Estimates, from a fitted model

ML-estimated Knoop hardness [GPa]
Fe0.25Mn0.25Cd0.25In0.136Ga0.034PSe3 (R-3, no. 148) = 2.18
Gd1 N1 O4 = 2.22
Gd2.98Nd0.02Sc1.994Cr0.006Ga3O12 = 11.7
Ga4 Zr5 = 7.7
Te1 V2 = 3.53
Al1 Ba2 K1 Sn2 = 1.97
Cu1 Sb1 = 2.47
Ce2 Si1 (Fd-3m, no. 227) = 2.76
Al1 Fe2 O2 = 7.9
Al1 Gd2 Si2 = 5.5
CeAlSi0.8Ge0.2 = 4.81
Au2 Zr1 = 2.48
Al5 La3 O12 = 13.2
FeCuCr = 2.61
HoAl0.06Ir2.94Sn2 (P6/mmm, no. 191) = 7.8
La3 Si5 = 5.1
Ni3 O4 = 8.6
W0.2Mo0.8B4.2 = 30.7
Pd5 Se3 Tb2 Zn1 = 3.32
Cd1 Mg2 S3 = 1.74
Ta0.97Re0.03 (Im-3m, no. 229) = 1.81
Pb1 S2 Sb2 Te2 = 0.477
Ga0.64Sn0.36Pd = 4.64
Ru3Sn0.51Ga0.49C = 8.3
LaOs2Al2P = 9.9
Ga1 Ge3 Y2 = 3.95
Ti4Sn2WC3 = 4.92
Fe0.7Ni0.3As = 7.6
Ti0.86V0.14C = 31.7
Fe1 Ni1 Pd1 Pt1 = 2.42
As1 Pt1 = 4.35
CrCoRh = 2.29